All results below come from a machine-learned surrogate that estimates what the named method would give; none is a calculation or measurement. Some random noise has been added.

Q: What is the surrogate HSE06 association energy (energy released on pairing, with all species neutral) for a single Li adatom and Ba at a site normally held by Mo in adjacent positions in the single-layer MoSe2 lattice? A: 1.8 eV.
Method: surrogate HSE06; property: binding energy for neutral defects (> 0 is attractive); structure: the complex formed by N-site C and Ga-site Re in alpha-GaN; value: 2.2 eV.
Method: surrogate HSE06; property: E_bind (neutral defects, energy cost of separating the pair); structure: Pt on B's site next to interstitial Ti in cubic BAs (F-43m); value: 0.8 eV.
The surrogate HSE06 functional places the pairing energy (positive means attraction) for neutral defects for N on O's site next to interstitial Ti in rutile SnO2 (P42/mnm) at 3.77 eV.
We report the surrogate HSE06 binding energy of the complex for neutral pair from neutral constituents (> 0 is attractive) for the Cr-P pair (Cr_{Al}–P_{N}) in wurtzite AlN as 1.8 eV.
